ML-r2SCAN predicts that Rh6Ag5Au (space group Cmmm) has a formation energy with spin-orbit coupling of 0.2 eV/atom.

ML-r2SCAN predicts that Ta5AlSi2 (space group I4/mcm) has a formation energy with spin-orbit coupling of -0.6 eV/atom.

ML-r2SCAN+rVV10 predicts that NaLi3Sr2S4 (space group P3m1, #156) has a formation energy with spin-orbit coupling of -1.8 eV/atom.

ML-r2SCAN+rVV10 predicts that Tl2Sc2ZrS6 (space group C2/m, #12) has a formation energy with spin-orbit coupling of -1.6 eV/atom.